AgZn2AlSe4 in I-42m, Ag vacancy, in the growth that favours it most by ML-r2SCAN+rVV10 with HSE06 band edges (remark: further charges may be stable) → ΔH_f (E_F = E_VBM + E_g/2) 0.07 eV
Ca4CdSe5 in R3m, rhombohedral by ML-HSE → formation enthalpy -1.71 eV per atom
diamond(111) with a WNi4 overlayer by ML-r²SCAN → interfacial energy 3.32 J/m^2
amorphous Sb58Ti25Te17 by ML-r2SCAN with HSE06's shift (remark: a learned potential made the glass; this method failed a lab check) → estimated Tauc optical gap 0.95 eV
V11NiC7 in Cmcm, orthorhombic by ML-r²SCAN → rigidity modulus 152 GPa
Sc2HgBi (001) in I4/mmm, tetragonal by ML-r2SCAN+rVV10 → work function φ 4.06 eV
Sb6Rh7 in R-3m, (02-21) surface by ML-RPBE → work function φ 4.46 eV
6H-perovskite Ba3MgRu2O9 (0001) by ML-r²SCAN → ionization energy 3.54 eV